Neural-network predictions for known or invented materials (not first-principles results):

CoAl(110)/Mo$_{2}$C(101) by ML-r²SCAN+rVV10 (remark: this method failed a lab check) => interfacial work of separation 3.66 J/m2
orthorhombic V$_{6}$Fe$_{6}$Si$_{3}$Ir [No. 47] by ML-r²SCAN => ΔE$_{f}$ -0.36 eV per atom
cubic ordered Cd$_{0.875}$Zn$_{0.125}$Te [No. 216], temperature: 300 by ML-r²SCAN => average LTC at room temperature excluding isotope scattering, from r2SCAN Boltzmann transport calculations 4.4 W/m-K
InMnY3S7 [Cmce, no. 64] by ML-r²SCAN and HSE06 => static dielectric constant κ 17.7
amorphous Ag59La23Si18 oxide by an ML model of a learned potential => density ρ 4.81 g/cc
monoclinic SrNb$_{2}$O$_{6}$ [No. 12] by ML-r²SCAN => shear modulus 46.6 GPa
Mg5Zr2GaSi3B2 [Amm2] by ML-r²SCAN => shear modulus 65 GPa
NbO on BeTe(110) by ML-r²SCAN with HSE06 band edges (remark: this method failed a lab check) => n-SBH 2.07 eV
hexagonal Co$_{4}$SiTe$_{3}$ [No. 194] by ML-r²SCAN => shear modulus 28.4 GPa
LiAg2VO4 [Cmce] by ML-r²SCAN => bulk modulus 76 GPa
LaGdS2 [I4/m], (001) surface by ML-r²SCAN => work function 2.22 eV
La8Sb3P3 [C2] by ML-HSE => estimated bandgap energy 0.00 eV